{"compound": "P4/nmm ThOTe(001) on Fm-3m NbN(100)", "method": "ML-r2SCAN+rVV10", "remark": "this method failed a lab check", "interfacial work of separation [J m⁻²]": 0.8}
{"compound": "ZnSe(100)/AlSb(110) interface", "method": "ML-r2SCAN+rVV10", "remark": "this method failed a lab check", "interfacial work of separation [J m⁻²]": 0.9}
{"compound": "TbAs(100)/Sb2Se3(100) interface", "method": "ML-r2SCAN+rVV10", "remark": "this method failed a lab check", "interfacial work of separation [J m⁻²]": 0.5}
{"compound": "Fm-3m Na2O(111) on I4/mmm SrO2(001)", "method": "ML-r2SCAN+rVV10", "remark": "this method failed a lab check", "interfacial work of separation [J m⁻²]": 0.4}
{"compound": "Rb2O(111)/CsBr(110) interface", "method": "ML-r2SCAN+rVV10", "remark": "this method failed a lab check", "interfacial work of separation [J m⁻²]": 0.2}
{"compound": "rhombohedral Ga2O3(0001)/Bi4Te3(10-14) interface", "method": "ML-r2SCAN+rVV10", "remark": "this method failed a lab check", "interfacial work of separation [J m⁻²]": 0.7}
{"compound": "Hf3Ge2(100)/TaC(100) interface", "method": "ML-r2SCAN+rVV10", "remark": "this method failed a lab check", "interfacial work of separation [J m⁻²]": 2.9}
{"compound": "NbB(010)/Cu2HgGeS4(110) interface", "method": "ML-r2SCAN+rVV10", "remark": "this method failed a lab check", "interfacial work of separation [J m⁻²]": 3.3}
{"compound": "V(100)/MgAl2C2(0001) interface", "method": "ML-r2SCAN+rVV10", "remark": "this method failed a lab check", "interfacial work of separation [J m⁻²]": 2.9}
{"compound": "TaRu(101)/Mo3Te4(10-11) interface", "method": "ML-r2SCAN+rVV10", "remark": "this method failed a lab check", "interfacial work of separation [J m⁻²]": 2.1}
{"compound": "Cs2PtC2(10-10)/Sm2O2Se(01-11) interface", "method": "ML-r2SCAN+rVV10", "remark": "this method failed a lab check", "interfacial work of separation [J m⁻²]": 0.2}
{"compound": "orthorhombic BaTiO3(010)/PtGe(101) interface, coincidence cell 2", "method": "ML-r2SCAN+rVV10", "remark": "this method failed a lab check", "interfacial work of separation [J m⁻²]": 1.1}
{"compound": "TaSe3(001)/tetragonal HfO2(101) interface", "method": "ML-r2SCAN+rVV10", "remark": "this method failed a lab check", "interfacial work of separation [J m⁻²]": 0.4}
{"compound": "Sb2Te(0001)/BAs(110) interface", "method": "ML-r2SCAN+rVV10", "remark": "this method failed a lab check", "interfacial work of separation [J m⁻²]": 0.5}
{"compound": "CaSe(100)/Si3Ge(112) [diamond structure (110)] interface", "method": "ML-r2SCAN+rVV10", "remark": "this method failed a lab check", "interfacial work of separation [J m⁻²]": 0.6}
{"compound": "hexagonal NbN(10-11)/BaZrO3(100) interface", "method": "ML-r2SCAN+rVV10", "remark": "this method failed a lab check", "interfacial work of separation [J m⁻²]": 2.8}